Estimated by a model fitted to DFT

{"formula": "crystalline InGaZnO4, with Ga and Zn ordered in rows", "case": "W on the Ga site beside Be at an In site", "xc": "estimated HSE06", "complex binding energy for total charge 0 [eV]": 0.48}
{"formula": "monoclinic HfO2", "case": "F_O-Cu_i complex", "xc": "estimated HSE06", "binding energy for F_O(+1) + Cu_i(-1) → F_O–Cu_i(0) [eV]": 0.63}